Estimates for ideal, clean interfaces

We ran ML-estimated r2SCAN+rVV10 on Fdd2 Sr3P4(110) on Pnma SrHfO3(010) and found that its work of interfacial separation is 1.24 J/m^2. When P63/mmc AuSn(10-10) on R-3m PtTe(0001) is calculated with ML-estimated r2SCAN+rVV10, the work of interfacial separation is 0.71 J/m^2. When BaMg2P2(0001) (P-3m1) deposited on CaZnF4(001) (I4_1/a) is calculated with ML-estimated r2SCAN+rVV10, the work of interfacial separation is 0.98 J/m^2. We ran ML-estimated r2SCAN+rVV10 on I4/mcm Ni2B(101) on P63/mmc Be(0001) and found that its work of interfacial separation is 4.12 J/m^2.